PrZrCl7 (P-1) was studied in ML-r2SCAN+SOC (remark: 4f levels left out), where its r²SCAN bandgap including SOC equals 3.70 eV.
InGeSO3F3 (P-1) was studied in ML-r2SCAN+SOC, where its r²SCAN bandgap including SOC equals 3.96 eV.
Within ML-r2SCAN+SOC, La2GeAt2 (P-3m1) is found to have a r²SCAN bandgap including SOC of 0.32 eV.
Na2MgBiF7 (Imma) was studied in ML-r2SCAN+SOC, where its r²SCAN bandgap including SOC equals 4.50 eV.
Within ML-r2SCAN+SOC, Lu11Ce5O24 (C2) is found to have a r²SCAN bandgap including SOC of 0.64 eV.
Within ML-r2SCAN+SOC, NbSbO4 (Pc) is found to have a r²SCAN bandgap including SOC of 2.56 eV.
Within ML-r2SCAN+SOC, AcI2Br (Cmcm) is found to have a r²SCAN bandgap including SOC of 3.10 eV.
Within ML-r2SCAN+SOC, C11F13N3O3 (P21) is found to have a r²SCAN bandgap including SOC of 3.10 eV.
PaBO4 (C2) was studied in ML-r2SCAN+SOC, where its r²SCAN bandgap including SOC equals 2.84 eV.
C12H8Cl2B2O5 (P-1) was studied in ML-r2SCAN+SOC, where its r²SCAN bandgap including SOC equals 3.11 eV.
Within ML-r2SCAN+SOC, BaCa3La4Zr3O16 (P-1) is found to have a r²SCAN bandgap including SOC of 4.44 eV.
Within ML-r2SCAN+SOC, Cs3Rb3Ca6As6P2 (P4mm) is found to have a r²SCAN bandgap including SOC of 0.76 eV.
Within ML-r2SCAN+SOC, KBaPS4 (P21/m) is found to have a r²SCAN bandgap including SOC of 2.91 eV.
C4H10Cl4O6 (P21/c) was studied in ML-r2SCAN+SOC, where its r²SCAN bandgap including SOC equals 4.39 eV.
Within ML-r2SCAN+SOC, SrCaZnSb2 (Cmc21) is found to have a r²SCAN bandgap including SOC of 0.28 eV.
NH4K(H2PO4)2 (P21/c) was studied in ML-r2SCAN+SOC, where its r²SCAN bandgap including SOC equals 6.16 eV.